Properties predicted by machine learning for materials that may not exist.

formula, symmetry, theory, Ranganathan–Ostoja-Starzewski anisotropy index
RbTm2AgS4, Cmcm, ML-r2SCAN, 0.35
Sc4RhZnGa2, R-3m, ML-r2SCAN, 1.33